Neither calculated nor measured, every value below is a machine-learned model's estimate of what the named method would find. Some random noise has been added.

The entry for the Se-on-Si substitution at the Si(110) face beneath a layer of BaGe$_6$ (remark: an idealized interface) records the estimated DFT-r2SCAN best-site segregation energy as -1.66 eV.
We report the estimated r2SCAN+rVV10 relaxed work of separation (cost per unit area of detaching the film, with the impurity on the more favourable face) for the Y(0001)/Ta-terminated Ta$_2$B(001) stack with C at 9.0 atoms per nm² between the layers (remark: this method has passed no lab check, and failed one on pairs that react) as 4.3 J m⁻².
The estimated DFT-HSE06 functional places the binding energy (positive if they attract) (between neutral defects) for the Sb–Te complex (SbMg–TeO) in rock-salt MgO at 0.0 eV.
Estimated interfacial segregation energy (energy at the preferred interface site, taking the semiconductor interior as zero) for HfSn on SiGe(110) with Li at an interstitial site at the interface (remark: an idealized interface) (estimated DFT-r2SCAN): -0.88 eV.
